Learned estimates of DFT results for materials that may not exist (not first-principles results)

Within ML-DFT-r2SCAN, Sr2PdTe2F2 (P-4m2) is found to have a zero point energy of 26.7 meV/atom.
H$_{3}$LuS$_{3}$ (P6$_{3}$/m) was studied in ML-DFT-r2SCAN, where its zero point energy equals 123 meV/atom.
Ca$_{2}$Mn$_{3}$O$_{8}$Y (Fmmm) was studied in ML-r²SCAN+U, where its zero point energy equals 62.5 meV/atom.
Within ML-DFT-r2SCAN, Ni$_{2}$S$_{3}$Sr (Immm) is found to have a zero point energy of 37.3 meV/atom.